Machine-learning estimates (not calculations)

## PtAl2 [Pnma, orthorhombic]
ML-r2SCAN meta-GGA results
absorption cross section per particle volume (C_abs/V) for a small sphere immersed in water, 400 to 700 nm: 16.9 μm²/μm³

## Pd4Al3Ti [Pmm2, orthorhombic]
ML-r2SCAN meta-GGA results
Im ε_inter at ħω = 0.75 eV: 45.3

## (10-1)-oriented Sr3Ge4P6 surface [P21/m, monoclinic]
ML-r2SCAN meta-GGA results
direction-averaged surface stress (tensile positive): 0.47 N/m

## GdUH2I4 [P-6m2, hexagonal]
ML-r2SCAN with spin–orbit coupling results
valence-band spin splitting: 13.07 meV

## Ca2FeAlAsO3 [P4/nmm, tetragonal], temp. 300 K
ML-r2SCAN meta-GGA results
median group velocity of heat-carrying phonons: 3.40 km s⁻¹

## MgH4Ce4O6 [C2/c, monoclinic]
ML-r2SCAN shifted to the HSE06 gap results
long-wavelength refractive-index anisotropy: 0.052

## Fe2PdAg [R-3m, rhombohedral]
ML-r2SCAN meta-GGA results
Im ε_inter at ħω = 3 eV: 10.6

## Nb14WGa [P4/mmm, tetragonal]
ML-r2SCAN meta-GGA results
Fermi-level density of states: 1.11 per eV per atom

## ZrCrB4 [Cmmm, orthorhombic]
ML-r2SCAN meta-GGA results
net magnetization: 0.004 T

## Sr2SF2 [P-3m1]
ML-DD-r2SCANH with spin-orbit coupling results
difference between the lowest direct and fundamental band gaps (E_dir − Eg) in DD-r2SCANH: 0.009 eV

## Sr2Si2BiPt3 [P3m1, trigonal]
ML-r2SCAN meta-GGA results
real part of the relative permittivity at 633 nm: -2.3

## RbGaSiAs [P212121, orthorhombic]
ML-r2SCAN+rVV10 results
valence-band density-of-states effective mass: 1.99 m₀

## HfSe2 [I41/acd, tetragonal], Eu on the Hf site (Eu_Hf), under the most favorable growth conditions for the defect
ML-r2SCAN+rVV10 with HSE06 band edges results
remark: further charges may be stable
defect formation energy of the -1 charge state for EF at the valence band edge: 1.76 eV

## Ba6Be3BiP5 [Pna21, orthorhombic]
ML-r2SCAN+rVV10 shifted to the HSE06 gap results
long-wavelength refractive index: 2.92

## Rh2FeV [Fm-3m], neutral Rh vacancy, Rh-rich
ML-r2SCAN meta-GGA results
defect formation energy without geometry optimisation: 2.04 eV

## CoGa2TiO6 [Imma, orthorhombic]
ML-r2SCAN meta-GGA results
crystal binding energy relative to isolated atoms: 5.48 eV/atom

## ZrTaN3 [Cm, monoclinic]
ML-r2SCAN meta-GGA results
maximum phonon frequency: 867 cm-1

## Ca2Al6Fe5Co4O2 [Cmcm, orthorhombic]
ML-r2SCAN meta-GGA results
absorption cross section per particle volume (C_abs/V) for a small sphere immersed in water, 400 to 700 nm: 18.4 μm²/μm³

## La5CoRe3O16 [P-1, triclinic]
ML-r2SCAN+U results
net magnetization: 0.028 T

## YCl3·6H2O [P2/c]
ML-r2SCAN+rVV10 shifted to the HSE06 gap results
long-wavelength refractive index: 1.583

## Ba2PdB [P4/mmm, tetragonal]
ML-r2SCAN meta-GGA results
daylight transmittance of a 10 nm film: 51.5 %

## NiReO4 [P2/c], at 300 K
ML-r2SCAN meta-GGA results
phonon frequency at which cumulative κ_lat reaches 90% of the total: 205 cm-1

## BaPd5Si3 [Cmcm, orthorhombic]
ML-r2SCAN meta-GGA results
product of bulk resistivity and mean free path (ρ0λ) along the optimal axis: 17.9 ×10⁻¹⁶ Ω m²

## Ba2CrPaO6 [P-4b2, tetragonal]
ML-r2SCAN+U shifted to the HSE06 gap results
refractive index nc at 589 nm: 2.10